{"formula": "SrBeGe2WO9", "sg": "P21/m", "xc": "ML-r²SCANh", "static dielectric constant": 11.8}
{"formula": "Sr6Hf5S16", "sg": "I4/mmm", "xc": "ML-r²SCAN and r²SCAN+rVV10", "static dielectric constant": 53.0}
{"formula": "ZnVAsO₆", "sg": "P3̄1c", "xc": "ML-r²SCANh", "static dielectric constant": 33.3}
{"formula": "K2RbTaO4", "sg": "R-3", "xc": "ML-PBE0", "static dielectric constant": 6.28}
{"formula": "KLaSiSe₄", "sg": "C222₁", "xc": "ML-r²SCAN and r²SCAN+rVV10", "static dielectric constant": 10.4}
{"formula": "Sr₄BeSc₇O₃(BO₃)₈F", "sg": "R3", "xc": "ML-r2SCAN", "static dielectric constant": 12.5}
{"formula": "LuZn₃Ti₃F₂₁", "sg": "P42₁2", "xc": "ML-PBE0", "static dielectric constant": 7.5}
{"formula": "KSm8Ag7O16", "sg": "P21/c", "xc": "ML-r2SCAN", "static dielectric constant": 13.0}